Estimates for ideal, clean interfaces

| formula | functional | work of separation (WoS) [J m-2] |
|---|---|---|
| PbTe(100) deposited on CaZnF4(001) | ML-estimated r2SCAN+rVV10 | 0.32 |
| P63/mmc Ti2AlC(0001) on P63/mmc Be(10-10) | ML-estimated r2SCAN+rVV10 | 4.33 |
| Fe3O4(100) deposited on ZrSi2(010) | ML-estimated r2SCAN+rVV10 | 2.5 |
| Co2Al9(011) deposited on Tm(0001) | ML-estimated r2SCAN+rVV10 | 3.16 |